Values estimated by a neural network for known or invented materials (not first-principles results)

We ran ML-r2SCAN meta-GGA on Fe-Si-P metallic glass (29 at.% Si and 9 at.% P, balance Fe) (remark: a learned potential made the glass) and found that its formation energy is -0.11 eV/atom.
We ran ML-r2SCAN+rVV10 on a-Si32.7Hf5.3O33.4N28.5 (remark: a learned potential made the glass) and found that its formation energy is -2.09 eV/atom.
When amorphous Si49B45P6 oxide is calculated with ML-r2SCAN+rVV10 (remark: a learned potential made the glass), the formation energy is -2.74 eV/atom.
We ran ML-r2SCAN+rVV10 on a-Ga-Nb-O (cation ratio Ga:Nb = 90:10) (remark: a learned potential made the glass) and found that its formation energy is -2.11 eV/atom.
When a-Si0.922C0.078:H (10 at.% H, mass density 1.956 g cm⁻³) is calculated with ML-r2SCAN+rVV10 (remark: a learned potential made the glass), the formation energy is 0.31 eV/atom.
We ran ML-r2SCAN+rVV10 on a-Ta-Nb-La-O (cation ratio Ta:Nb:La = 56:23:21) (remark: a learned potential made the glass) and found that its formation energy is -3.16 eV/atom.
We ran ML-r2SCAN+rVV10 on a-Zr25.8Hf12.7O30.8N30.8 (remark: a learned potential made the glass) and found that its formation energy is -2.65 eV/atom.
We ran ML-r2SCAN+rVV10 on a-Y-Ti-Zr-O (cation ratio Y:Ti:Zr = 81:11:8) (remark: a learned potential made the glass) and found that its formation energy is -3.77 eV/atom.
When a-B-Y (27 at.% Y, balance B, mass density 3.061 g cm⁻³) is calculated with ML-r2SCAN+rVV10 (remark: a learned potential made the glass), the formation energy is -0.09 eV/atom.
We ran ML-r2SCAN+rVV10 on a-Li-Al-O (cation ratio Li:Al = 94:6) (remark: a learned potential made the glass) and found that its formation energy is -2.25 eV/atom.
When a-SiN0.136 (mass density 2.488 g cm⁻³) is calculated with ML-r2SCAN+rVV10 (remark: a learned potential made the glass), the formation energy is 0.05 eV/atom.
When a-Hf-Sc-P-O (cation ratio Hf:Sc:P = 82:12:6) is calculated with ML-r2SCAN+rVV10 (remark: a learned potential made the glass), the formation energy is -3.67 eV/atom.
We ran ML-r2SCAN+rVV10 on amorphous Hf67Y33 oxynitride with 41% N (remark: a learned potential made the glass) and found that its formation energy is -2.91 eV/atom.
We ran ML-r2SCAN+rVV10 on a-Si25.6Al15.7O26.4N32.3 (remark: a learned potential made the glass) and found that its formation energy is -1.94 eV/atom.
We ran ML-r2SCAN+rVV10 on a-Ti-Hf-La-O (cation ratio Ti:Hf:La = 58:30:12) (remark: a learned potential made the glass) and found that its formation energy is -3.52 eV/atom.
We ran ML-r2SCAN+rVV10 on amorphous Si81Pb10W9 oxide (remark: a learned potential made the glass) and found that its formation energy is -2.78 eV/atom.